β-AlIn0.25Ga0.75O3/β-Al0.5In0.25Ga1.25O3 on β-Al1.25In0.5Ga0.25O3(001) by an ML model of a dielectric-dependent hybrid+SOC (remark: this method failed a lab check) → band offset VBM(β-AlIn₀.₂₅Ga₀.₇₅O₃) − VBM(β-Al₀.₅In₀.₂₅Ga₁.₂₅O₃) -0.20 eV
BaTiO3/Ba0.5Sr0.5TiO3 on K0.5Na0.5NbO3(001) by an ML model of a dielectric-dependent hybrid+SOC (remark: this method failed a lab check) → band offset VBM(BaTiO₃) − VBM(Ba₀.₅Sr₀.₅TiO₃) 0.02 eV
interface of NaNb₀.₅Ta₀.₅O₃ with SrZrO₃, pseudomorphic on SrHf₀.₂₅Ti₀.₇₅O₃(001) by an ML model of a dielectric-dependent hybrid+SOC (remark: this method failed a lab check) → band offset VBM(NaTa₀.₅Nb₀.₅O₃) − VBM(SrZrO₃) 0.40 eV
interface of SrTiO₃ with YScO₃, pseudomorphic on YInO₃(001) by an ML model of a dielectric-dependent hybrid+SOC (remark: this method failed a lab check) → band offset VBM(SrTiO₃) − VBM(YScO₃) 0.35 eV
interface of KSb₀.₅Ta₀.₅O₃ with NaSbO₃, pseudomorphic on BaTiO₃(001) by an ML model of a dielectric-dependent hybrid+SOC (remark: this method failed a lab check) → band offset VBM(KTa₀.₅Sb₀.₅O₃) − VBM(NaSbO₃) 0.07 eV
interface of La₀.₅Bi₀.₅Sc₀.₂₅Lu₀.₇₅O₃ with Bi₀.₅Y₀.₅ScO₃, pseudomorphic on BaSnO₃(001) by an ML model of a dielectric-dependent hybrid+SOC (remark: this method failed a lab check) → band offset VBM(La₀.₅Bi₀.₅Sc₀.₂₅Lu₀.₇₅O₃) − VBM(Y₀.₅Bi₀.₅ScO₃) 0.07 eV
interface of β-Ga₀.₅Al₁.₅O₃ with β-Al₀.₅In₀.₂₅Ga₁.₂₅O₃, pseudomorphic on β-Al₀.₅In₀.₅GaO₃(010) by an ML model of a dielectric-dependent hybrid+SOC (remark: this method failed a lab check) → band offset VBM(β-Al₁.₅Ga₀.₅O₃) − VBM(β-Al₀.₅In₀.₂₅Ga₁.₂₅O₃) -0.23 eV
β-Al1.5In0.5O3/β-Al0.75In0.5Ga0.75O3 on β-In0.25Ga1.75O3(001) by an ML model of a dielectric-dependent hybrid+SOC (remark: this method failed a lab check) → band offset VBM(β-Al₁.₅In₀.₅O₃) − VBM(β-Al₀.₇₅In₀.₅Ga₀.₇₅O₃) -0.34 eV
interface of SrTiO₃ with CaSnO₃, pseudomorphic on AgTaO₃(001) by an ML model of a dielectric-dependent hybrid+SOC (remark: this method failed a lab check) → band offset VBM(SrTiO₃) − VBM(CaSnO₃) 1.11 eV
interface of KNbO₃ with LaAlO₃, pseudomorphic on SrZr₀.₂₅Hf₀.₇₅O₃(001) by an ML model of a dielectric-dependent hybrid+SOC (remark: this method failed a lab check) → band offset VBM(KNbO₃) − VBM(LaAlO₃) 0.18 eV
interface of β-Al₀.₇₅In₀.₅Ga₀.₇₅O₃ with β-Ga₁.₇₅In₀.₂₅O₃, pseudomorphic on β-Al₀.₅In₀.₂₅Ga₁.₂₅O₃(2̄01) by an ML model of a dielectric-dependent hybrid+SOC (remark: this method failed a lab check) → band offset VBM(β-Al₀.₇₅In₀.₅Ga₀.₇₅O₃) − VBM(β-In₀.₂₅Ga₁.₇₅O₃) 0.14 eV
interface of PbGe₀.₇₅Ti₀.₂₅O₃ with NaSbO₃, pseudomorphic on La₀.₅Bi₀.₅AlO₃(001) by an ML model of a dielectric-dependent hybrid+SOC (remark: this method failed a lab check) → band offset VBM(PbTi₀.₂₅Ge₀.₇₅O₃) − VBM(NaSbO₃) 1.99 eV
interface of Sr₀.₅Pb₀.₅Sn₀.₅Ti₀.₅O₃ with Y₀.₅La₀.₅ScO₃, pseudomorphic on YScO₃(001) by an ML model of a dielectric-dependent hybrid+SOC (remark: this method failed a lab check) → band offset VBM(Sr₀.₅Pb₀.₅Sn₀.₅Ti₀.₅O₃) − VBM(La₀.₅Y₀.₅ScO₃) 0.69 eV
interface of BaGe₀.₂₅Hf₀.₇₅O₃ with BaTiO₃, pseudomorphic on TbScO₃(001) by an ML model of a dielectric-dependent hybrid+SOC (remark: this method failed a lab check) → band offset VBM(BaHf₀.₇₅Ge₀.₂₅O₃) − VBM(BaTiO₃) -0.66 eV
interface of K₀.₅Na₀.₅Ta₀.₇₅Nb₀.₂₅O₃ with LaAlO₃, pseudomorphic on NaSbO₃(001) by an ML model of a dielectric-dependent hybrid+SOC (remark: this method failed a lab check) → band offset VBM(K₀.₅Na₀.₅Ta₀.₇₅Nb₀.₂₅O₃) − VBM(LaAlO₃) -0.12 eV
interface of Y₀.₅La₀.₅InO₃ with NaSbO₃, pseudomorphic on Ba₀.₅Sr₀.₅TiO₃(001) by an ML model of a dielectric-dependent hybrid+SOC (remark: this method failed a lab check) → band offset VBM(La₀.₅Y₀.₅InO₃) − VBM(NaSbO₃) 0.83 eV